Machine-learning estimates, not calculations

formula, system, functional, remark, ε(+2/+1) − E_v [eV]
sapphire (Al₂O₃), pair made of an Ag-for-Al substitution and a Mg-for-Al substitution, surrogate HSE06, shallow levels aren't counted, 0.06